Estimates from a network trained on simulations for materials that may not exist (not calculations).

Q: What does ML-DFT (r2SCAN) give for the a-SiO2/a-HfO2 interface with La–Tc oxide interlayer (cation ratio 75:25) (remark: a learned potential made the glass; this method failed a lab check; the HfO2 is largely crystalline)?
A: The threshold-voltage change (ΔVTH) is -0.53 V.

Task: estimate the ML-DFT (r2SCAN) result for the a-SiO2/a-HfO2 interface with Cs–Y oxide interlayer (cation ratio 75:25) (remark: a learned potential made the glass; this method failed a lab check; the HfO2 is largely crystalline).
Answer: threshold-voltage change (ΔVTH) -1.79 V

Task: estimate the ML-DFT (r2SCAN) result for the a-SiO2/a-HfO2 interface with Pb–Sr oxide interlayer (cation ratio 75:25) (remark: a learned potential made the glass; this method failed a lab check; the HfO2 is largely crystalline).
Answer: threshold-voltage change (ΔVTH) -1.01 V

Q: What does ML-DFT (r2SCAN) give for the a-SiO2/a-HfO2 interface with Ca–Yb oxide interlayer (cation ratio 75:25) (remark: a learned potential made the glass; this method failed a lab check; the HfO2 is largely crystalline)?
A: The threshold-voltage change (ΔVTH) is -0.74 V.

Task: estimate the ML-DFT (r2SCAN) result for amorphous SiO2/HfO2 with an oxide layer of 75% Lu and 25% Sm (remark: a learned potential made the glass; this method failed a lab check; the HfO2 is largely crystalline).
Answer: threshold-voltage change (ΔVTH) -0.30 V

Q: What does ML-DFT (r2SCAN) give for the a-SiO2/a-HfO2 interface with Sc–Sr oxide interlayer (cation ratio 75:25) (remark: a learned potential made the glass; this method failed a lab check; the HfO2 is largely crystalline)?
A: The threshold-voltage change (ΔVTH) is -0.45 V.

Task: estimate the ML-DFT (r2SCAN) result for the a-SiO2/a-HfO2 interface with Ag–Ge oxide interlayer (cation ratio 50:50) (remark: a learned potential made the glass; this method failed a lab check; the HfO2 is largely crystalline).
Answer: threshold-voltage change (ΔVTH) -0.71 V

Task: estimate the ML-DFT (r2SCAN) result for the a-SiO2/a-HfO2 interface with Mg–Pa oxide interlayer (cation ratio 75:25) (remark: a learned potential made the glass; this method failed a lab check; the HfO2 is largely crystalline).
Answer: threshold-voltage change (ΔVTH) -0.27 V

Task: estimate the ML-DFT (r2SCAN) result for the a-SiO2/a-HfO2 interface with V–B oxide interlayer (cation ratio 75:25) (remark: a learned potential made the glass; this method failed a lab check; the HfO2 is largely crystalline).
Answer: threshold-voltage change (ΔVTH) -0.21 V

Q: What does ML-DFT (r2SCAN) give for amorphous SiO2/HfO2 with an oxide layer of 75% Ge and 25% B (remark: a learned potential made the glass; this method failed a lab check; the HfO2 is largely crystalline)?
A: The threshold-voltage change (ΔVTH) is -0.11 V.

Q: What does ML-DFT (r2SCAN) give for the a-SiO2/a-HfO2 interface with Ho–P oxide interlayer (cation ratio 75:25) (remark: a learned potential made the glass; this method failed a lab check; the HfO2 is largely crystalline)?
A: The threshold-voltage change (ΔVTH) is -0.32 V.

Task: estimate the ML-DFT (r2SCAN) result for the a-SiO2/a-HfO2 interface with Tb–Ta oxide interlayer (cation ratio 50:50) (remark: a learned potential made the glass; this method failed a lab check; the HfO2 is largely crystalline).
Answer: threshold-voltage change (ΔVTH) -0.19 V

Task: estimate the ML-DFT (r2SCAN) result for an amorphous SiO2/HfO2 gate stack with 10.9×10¹⁴ cations/cm² in its RbO_x dipole layer (remark: a learned potential made the glass; this method failed a lab check; the HfO2 is largely crystalline).
Answer: threshold-voltage change (ΔVTH) -2.19 V

Task: estimate the ML-DFT (r2SCAN) result for an amorphous SiO2/HfO2 gate stack with 3.6×10¹⁴ cations/cm² in its ScO_x dipole layer (remark: a learned potential made the glass; this method failed a lab check; the HfO2 is largely crystalline).
Answer: threshold-voltage change (ΔVTH) -0.12 V

Q: What does ML-DFT (r2SCAN) give for amorphous SiO2/HfO2 with an oxide layer of 50% Ac and 50% Eu (remark: a learned potential made the glass; this method failed a lab check; the HfO2 is largely crystalline)?
A: The threshold-voltage change (ΔVTH) is -0.55 V.

Q: What does ML-DFT (r2SCAN) give for the a-SiO2/a-HfO2 interface with B–Ta oxide interlayer (cation ratio 50:50) (remark: a learned potential made the glass; this method failed a lab check; the HfO2 is largely crystalline)?
A: The threshold-voltage change (ΔVTH) is -0.22 V.

Task: estimate the ML-DFT (r2SCAN) result for the a-SiO2/a-HfO2 interface with Ba–Ge oxide interlayer (cation ratio 50:50) (remark: a learned potential made the glass; this method failed a lab check; the HfO2 is largely crystalline).
Answer: threshold-voltage change (ΔVTH) -0.80 V

Q: What does ML-DFT (r2SCAN) give for amorphous SiO2/HfO2 with an oxide layer of 75% C and 25% Ti (remark: a learned potential made the glass; this method failed a lab check; the HfO2 is largely crystalline)?
A: The threshold-voltage change (ΔVTH) is -0.41 V.

Q: What does ML-DFT (r2SCAN) give for the a-SiO2/a-HfO2 interface with Sr–Be oxide interlayer (cation ratio 75:25) (remark: a learned potential made the glass; this method failed a lab check; the HfO2 is largely crystalline)?
A: The threshold-voltage change (ΔVTH) is -0.96 V.

Q: What does ML-DFT (r2SCAN) give for the a-SiO2/a-HfO2 interface with W–Mo oxide interlayer (cation ratio 75:25) (remark: a learned potential made the glass; this method failed a lab check; the HfO2 is largely crystalline)?
A: The threshold-voltage change (ΔVTH) is -0.21 V.

Q: What does ML-DFT (r2SCAN) give for amorphous SiO2/HfO2 with an oxide layer of 75% Y and 25% Pb (remark: a learned potential made the glass; this method failed a lab check; the HfO2 is largely crystalline)?
A: The threshold-voltage change (ΔVTH) is -0.56 V.

Task: estimate the ML-DFT (r2SCAN) result for the a-SiO2/a-HfO2 interface with Ti–Y oxide interlayer (cation ratio 75:25) (remark: a learned potential made the glass; this method failed a lab check; the HfO2 is largely crystalline).
Answer: threshold-voltage change (ΔVTH) -0.12 V

Q: What does ML-DFT (r2SCAN) give for the a-SiO2/a-HfO2 interface with In–Ca oxide interlayer (cation ratio 75:25) (remark: a learned potential made the glass; this method failed a lab check; the HfO2 is largely crystalline)?
A: The threshold-voltage change (ΔVTH) is -0.40 V.

Q: What does ML-DFT (r2SCAN) give for amorphous SiO2/HfO2 with an oxide layer of 75% La and 25% Th (remark: a learned potential made the glass; this method failed a lab check; the HfO2 is largely crystalline)?
A: The threshold-voltage change (ΔVTH) is -0.58 V.